Br3 K5 O2 (Pcca)
functional: ML-HSE06, on the structure from r2SCAN
electronic permittivity in HSE06: 2.37

Na2 Nb1 Se3 (P-1)
functional: ML-r²SCAN
electronic permittivity by r2SCAN: 7.64

O8 Se2 Si1 (C2/c)
functional: ML-HSE06
electronic permittivity: 2.60

Be1 O4 Rh2 (Fd-3m)
functional: ML-r²SCAN
electronic permittivity by r2SCAN: 6.92

ordered MgTe0.25Se0.75 (R3m)
functional: ML-HSE06
electronic permittivity: 4.44

NH4NaNiP2O7·3H2O (Cc)
functional: ML-HSE06
electronic permittivity: 2.41

BaSiBO4F (P21/c)
functional: ML-HSE06
electronic permittivity: 2.65

Al2 Ni2 O7 (C2/m)
functional: ML-r²SCAN
electronic permittivity by r2SCAN: 6.68

Hf1 Li1 Mg1 Nb1 O6 (R3)
functional: ML-HSE06
electronic permittivity: 3.95

Al1 In1 Mg1 S4 (P2/m)
functional: ML-HSE06, on the structure from r2SCAN+rVV10
electronic permittivity in HSE06: 5.04

C4H7KO6 (Cc)
functional: ML-r2SCAN and r2SCAN+rVV10
electronic permittivity: 2.37

SnB3 (Pna21)
functional: ML-r²SCAN
electronic permittivity by r2SCAN: 12.5

Cd1 Li2 O4 Ti1 (I-4m2)
functional: ML-r²SCAN
electronic permittivity: 5.11

scandium niobate (C2/c)
functional: ML-HSEsol
electronic permittivity: 4.74

potassium diselenide (P42/nnm)
functional: ML-HSE06
electronic permittivity: 3.55

Cu1 Rb1 Te3 (P-62c)
functional: ML-r²SCAN
electronic permittivity by r2SCAN: 11.6